Properties predicted by machine learning for real and hypothetical materials (not simulated directly):

Formula; Theory; Remark; Formation energy [eV/atom]
glassy InBSiOx (In:B:Si = 79:11:10); ML-r2SCAN+rVV10; a learned potential made the glass; -1.99
glassy B–O (64 at.% B and 36 at.% O, mass density 2.518 g cm⁻³); ML-r2SCAN+rVV10; a learned potential made the glass; -0.90
glassy In–Si–Se (30 at.% In, 19 at.% Si and 51 at.% Se); ML-r2SCAN+rVV10; a learned potential made the glass; -0.37
a-CoZr (atomic ratio Co:Zr = 75:25); ML-r²SCAN; a learned potential made the glass; -0.05